Throughout this document, values are a machine-learned model's estimates of what the named functional would produce, not calculations or measurements. Some random noise has been added.

With ML-estimated r2SCAN+rVV10, the relaxed work of separation (impurity left on the energetically preferred surface) for the interface between CuPd(110) and Hf-ended orthorhombic perovskite-type SrHfO3(101) containing 11.3 atoms of S per square nanometre (remark: this method failed a lab check: a work of adhesion's change between two substrates) is 0.7 J/m².
Density functional theory with ML-estimated r2SCAN+rVV10 puts the work of separation (relaxed separated slabs minus the joined interface, per unit area, with the impurity on its preferred side) for Cu(111) on B-ended aluminium diboride-type TaB2(0001) with 3/4 ML of Si where the two meet (remark: this method has passed no lab check, and failed one on pairs that react) at 1.85 J/m2.
The work of separation after relaxation obtained with ML-estimated r2SCAN+rVV10 for Cu(001) on ζ-Fe2N-type V2C(111) with an amount of Zr equivalent to 0.86 ML between them (remark: this method has passed no lab check, and failed one on pairs that react) is about 3.66 J/m2.
ML-estimated r2SCAN predicts the separation energy per unit area (after relaxation, impurity kept on the side that minimizes the energy) for Nb(110) in contact with N-ended ε-Fe2N-type Ta2N(-12-11) across an interface containing 8.8e14 atoms/cm² of Mn (remark: not checked against measurements) to be about 4.1 J/m2.
For In(101) bonded to ScPO4(100) (zircon structure) with H impurities at 2.6e14 cm⁻² in between (remark: not checked against measurements), we find the ML-estimated r2SCAN work of adhesion (energy per area to part the interface into relaxed surfaces, leaving the impurity where the energy is lower) to be about 0.3 J/m2.
